Neural-network predictions for possibly hypothetical materials (not simulated directly)

ML-r2SCAN+rVV10 with HSE06 band edges predicts that a PtSb(10-10) (P6<sub>3</sub>/mmc)/bismuth orthosilicate (100) (I-43d) stack (remark: this method failed a lab check) has a Schottky barrier height for electrons of 2.11 eV.
ML-r2SCAN meta-GGA predicts that Pt2O [P-31m] has an incompressibility of 224 GPa.
ML-r2SCAN+rVV10 gives the Na<sub>2</sub>MgZnP<sub>2</sub> (10-13) surface [P-6m2, hexagonal] an ionization potential of 3.53 eV.
ML-r2SCAN+rVV10 with HSE06 band edges predicts that AlInP<sub>2</sub>(100) (P-4m2) [zincblende (110)]/AlGaAs<sub>2</sub>(100) (P-4m2) [zincblende (110)], coincidence cell 2 has a valence-band offset (AlInP<sub>2</sub> minus AlGaAs<sub>2</sub>) of -0.43 eV.
ML-r2SCAN+rVV10 gives the hafnium nitride (100)/1L-HfS<sub>2</sub> contact a work of separation without relaxation of 1.98 J m-2.
an ML model of a dielectric-dependent hybrid with spin–orbit coupling predicts that the interface of β-(Al<sub>x</sub>Ga<sub>1−x</sub>)<sub>2</sub>O<sub>3</sub> (x = 0.625) with β-(Al<sub>x</sub>Ga<sub>1−x</sub>)<sub>2</sub>O<sub>3</sub> (x = 0.375), coherently strained to (010)-oriented β-AlGaO<sub>3</sub> (remark: this method failed a lab check) has a conduction-band offset (β-Al<sub>0.75</sub>Ga<sub>1.25</sub>O<sub>3</sub> minus β-Al<sub>1.25</sub>Ga<sub>0.75</sub>O<sub>3</sub>) of -0.55 eV.
ML-HSE06 hybrid DFT gives LiMgTiF<sub>6</sub> [P312, trigonal] an estimated VBM–CBM gap of 3.35 eV.
ML-r2SCAN on a learned potential's paths gives migration of the scandium interstitial in ScV<sub>3</sub>O<sub>9</sub> [P2<sub>1</sub>/m, monoclinic] (ion charge: 3, path: the easiest) a barrier height for migration of 1.83 eV.
ML-r2SCAN+rVV10 with HSE06 band edges predicts that P42/mnm GeO2(101) on F-43m ZnS(111)A has a valence-band offset (GeO<sub>2</sub> minus ZnS) of -1.89 eV.
ML-r2SCAN meta-GGA predicts that the BPO<sub>3</sub> (11-20) surface [R3, rhombohedral] has an ionization potential of 6.83 eV.
an ML model of a dielectric-dependent hybrid with spin–orbit coupling gives KTaO3/K0.5Ag0.5SbO3 on BaHf0.75Ti0.25O3(001) (remark: this method failed a lab check) a valence-band offset (KTaO<sub>3</sub> minus K<sub>0.5</sub>Ag<sub>0.5</sub>SbO<sub>3</sub>) of -0.41 eV.
ML-r2SCAN meta-GGA predicts that U9Nb2CoSnO32 [C2/m] has a rigidity modulus of 65 GPa.